Neither calculated nor measured, every value below is a machine-learned model's estimate of what the named method would find. Some random noise has been added.

The interfacial work of separation that ML-r2SCAN+rVV10 assigns to Sn(100)/tungsten carbide-structured TaN(10-10) with an amount of carbon equivalent to 1.25 ML between film and substrate (remark: this method has passed no lab check, and failed one on pairs that react) is 0.81 J/m^2.
The relaxed work of adhesion for the interface between Mo(110) and Co-terminated CoSi(111) containing aluminum at an areal density of 7.0 nm^-2 (remark: this method has passed no lab check, and failed one on pairs that react), according to ML-r2SCAN+rVV10, is 3.52 J/m^2.
ML-r2SCAN+rVV10 relaxed separation work (lower of the values for leaving the impurity on the film or on the substrate) for Pd(001) deposited over an amount of fluorine equivalent to 0.59 ML on rutile-structured TiO2(110) (remark: this method failed a lab check: a work of adhesion's change between two substrates): 1.5 J/m^2.
The interfacial work of separation obtained with ML-r2SCAN+rVV10 for a layer of Ta(110) on a substrate of TiN(110) with phosphorus impurities at 6.8e14 cm⁻² sandwiched between them (remark: this method has passed no lab check, and failed one on pairs that react) is 2.04 J/m^2.
For the W(110)/Nb2O5(111) junction incorporating nitrogen at 13.9 atoms per nm² (remark: this method failed a lab check: a work of adhesion's change between two substrates), ML-r2SCAN+rVV10 gives the relaxed adhesion energy (work per area to split the interface, minimized over which surface keeps the impurity) as 0.4 J/m^2.
Applied to Pd(001) on tetragonal zirconia-structured ZrO2(101) with an amount of boron equivalent to 1 ML between them (remark: this method failed a lab check: a work of adhesion's change between two substrates), ML-r2SCAN+rVV10 gives the relaxed work of adhesion as about 1.6 J/m^2.
In the ML-r²SCAN description of the Co(0001)/Y2SiO5(001) stack with hydrogen at a coverage of 0.47 ML between the layers (remark: not checked against measurements), the relaxed separation work (lower of the values for leaving the impurity on the film or on the substrate) is about 0.8 J/m^2.
Within ML-r²SCAN, the relaxed interfacial work of separation for the Au(111)/Mo-terminated Mo3Si(001) junction incorporating fluorine at an areal density of 7.7 nm^-2 (remark: not checked against measurements) comes to 0.4 J/m^2.
With ML-r²SCAN, the interfacial work of separation for an overlayer of Zn(0001) on NbB(111) with aluminum at an areal density of 13.4 nm^-2 at the buried interface (remark: not checked against measurements) is 1.3 J/m^2.
The ML-r2SCAN+rVV10 prediction for the relaxed film-substrate work of separation of an interface holding 4.2 chlorine atoms per square nanometre between Al3Sc(111) and AlF3(01-12) (remark: this method failed a lab check: a work of adhesion's change between two substrates) is 0.4 J/m^2.
In the ML-r²SCAN description of Fe(110) on NiGe(210) with chromium at an areal density of 7.0 nm^-2 between them (remark: not checked against measurements), the relaxed work of adhesion is about 3.5 J/m^2.
Next is the Pt(001)/RuO2(110) interface with an amount of hydrogen equivalent to 1/2 ML (remark: this method has passed no lab check, and failed one on pairs that react), where ML-r2SCAN+rVV10 puts the relaxed work of adhesion at 1.54 J/m^2.
Our ML-r²SCAN estimate of the relaxed work of adhesion for the Sc(0001)/Si2N2O(110) junction incorporating 4.0 oxygen atoms per square nanometre (remark: not checked against measurements) is 2.5 J/m^2.
We report the ML-r2SCAN+rVV10 interfacial work of separation for W(110) in contact with Hf-terminated SrHfO3(101) across an interface containing hydrogen impurities at 7.5e14 cm⁻² (remark: this method failed a lab check: a work of adhesion's change between two substrates) as 1.4 J/m^2.
Estimated work of separation (relaxed, with the impurity staying on whichever surface gives the lower energy) for an overlayer of Pt(001) on PdCoO2(01-12) with a sheet density of 4.4e14 chromium atoms per cm² at the buried interface (remark: this method has passed no lab check, and failed one on pairs that react) (ML-r2SCAN+rVV10): about 2.6 J/m^2.
